formula, symmetry, case, functional, remark, result
Ce1 Ra1 Sb2, P4/nmm, Ra self-interstitial (Ra_i), ML-hybrid DFT (HSE06), further charges may be stable, (+/0) charge transition level above the VBM 0.74 eV
ZrNb8, P-31m, (2-1-11) surface, ML-DFT (r2SCAN), -, work function Φ 4.39 eV
SnGe3Pt, Pmc21, -, ML-DFT (r2SCAN), -, shear modulus 47.6 GPa
crystalline HfTl on amorphous HfO2 with 2 O/nm² between them, -, -, ML-DFT (r2SCAN), a learned potential made the glass; this method failed a lab check, effective work function (EWF) 3.66 eV
Ag1 Hf4 Mg15 O32 Zr4, Pnma, -, ML-DFT (r2SCAN), -, electron effective mass m* 6.0 m_e
single-layer ZrS3/CuZn (110), -, -, ML-r2SCAN+rVV10, -, unrelaxed work of separation W_sep 0.69 J/m^2
Pnma Cr3C (001)/P6/mmm NbAu2 (10-10) interface, -, -, ML-r2SCAN+rVV10, this method failed a lab check, work per unit area to separate the interface into two free surfaces 5.43 J/m^2
ordered Zr0.25Ti0.75O2, C222, (111) slab, ML-r2SCAN+rVV10, -, surface energy 1.04 J/m^2
Ba7 N9 Nb1 Si2, P21/m, "(010) slab, from the bulk band edges", ML-hybrid DFT (HSE06), -, valence band maximum below the vacuum level 2.04 eV
La2 O5 Si1, C2/c, Fe on the Si site (FeSi), ML-DD-RSH-CAM, further charges may be stable, (0/-) charge transition level above the VBM 2.75 eV
Ga0.5In0.5Sb/CdSe heterojunction on GaSb(001), -, -, ML-HSE06 with spin–orbit coupling, this method failed a lab check, conduction band lineup (CdSe measured from In0.5Ga0.5Sb) -0.49 eV
O64 Si31 V1, C2, -, ML-DFT (r2SCAN), -, predicted E_gap 1.27 eV
Al3 Bi1 H4 Na2 Sr1 Te3, P-1, -, ML-r2SCAN+rVV10, -, hole eff. mass 0.84 m_e
NaPaO3, Cmc21, "neutral O vacancy, O-rich", ML-DFT (r2SCAN), -, formation energy E_f 6.07 eV
P21/c As2Se3(010) on C2/m MnPS3(001), -, -, ML-r2SCAN+rVV10 with HSE06 band edges, -, valence band lineup (As2Se3 measured from MnPS3) 1.14 eV
CaSnC, P21/m, -, ML-DFT (r2SCAN), -, ΔH_f -0.38 eV per atom
Ag2 Cd7 S8, P-4m2, -, ML-r2SCAN+rVV10, -, predicted E_gap 0.84 eV
F6 Pu1 Rb2, P-3m1, -, ML-hybrid DFT (HSE06), -, ε_inf 2.19
β-AlGaO3/β-Ga2O3 heterojunction on β-Al0.75Ga1.25O3(010), -, -, an ML model of a dielectric-dependent hybrid with spin–orbit coupling, this method failed a lab check, conduction band lineup (β-Ga2O3 measured from β-AlGaO3) -1.14 eV
Ga5 Na1 Ni28 Zn22, C2/m, (001) slab, ML-RPBE, -, DFT-RPBE adsorption energy E_ads of O 0.23 eV
melt-quenched amorphous (Ta2O5)0.681(SiO2)0.319, -, -, ML-DFT (r2SCAN), a learned potential made the glass, total dielectric constant (electronic + ionic) 14.5
In1 Sr8 Zn2, C2/m, -, ML-DFT (r2SCAN), -, free-carrier plasma frequency 1.74 eV
2L-SiF4, -, -, ML-r2SCAN+rVV10, this method failed a lab check, energy per unit area required to separate the layers 0.198 J/m^2
Ag2AuRhS4, Pbam, "Au on Rh's site, in the growth that favours it most", ML-r2SCAN+rVV10 with HSE06 band edges, further charges may be stable, ΔH_f (E_F = E_VBM + E_g/2) 1.13 eV